At the ML-HSE06, on the structure from r2SCAN level, Tl2CuGeCO6 (P-1) shows a HSE06 electronic dielectric constant of 3.7.
According to ML-r²SCAN, the (010) surface of Ti2VO6 (Pnnm) has an ionization energy of 5.9 eV.